Surrogate-model predictions

- cubic ZnSe(110) on tetragonal HgCdTe2(100) [zincblende (110)]: estimated r²SCAN+rVV10 work of separation 0.23 J/m²
- trigonal Ta2C(10-10) on hexagonal Ru(10-10): estimated r²SCAN+rVV10 work of separation 6.52 J/m²
- hexagonal Ru(0001) on tetragonal Y2BiO2(001): estimated r²SCAN+rVV10 work of separation 3.14 J/m²
- hexagonal Ti(10-10) on Co2Si-type Ni2Ge(100): estimated r²SCAN+rVV10 work of separation 4.08 J/m²
- orthorhombic NiGe(101) on hexagonal YSF(0001): estimated r²SCAN+rVV10 (remark: this method failed a lab check: work of separation) work of separation 0.54 J/m²
- I-42d ZnGeP2(110) on F-43m NbRuSb(110): estimated r²SCAN+rVV10 work of separation 2.12 J/m²
- trigonal Li2ZrF6(10-10) on cubic BP(110): estimated r²SCAN+rVV10 work of separation 0.29 J/m²
- cubic La(100) on cubic LuMg(111): estimated r²SCAN+rVV10 work of separation 1.81 J/m²
- tetragonal Cu2HgSiTe4(001) on trigonal Te(10-10): estimated r²SCAN+rVV10 work of separation 0.41 J/m²
- body-centered cubic Mo(100) on Cu3Au-type VIr3(100): estimated r²SCAN+rVV10 work of separation 5.75 J/m²
- B35 CoSn(10-10) on monoclinic Cu6Sn5(110): estimated r²SCAN+rVV10 work of separation 2.76 J/m²
- rhombohedral Ti2O3(11-20) on cubic Mg2Sn(111): estimated r²SCAN+rVV10 (remark: this method failed a lab check: work of separation) work of separation 0.78 J/m²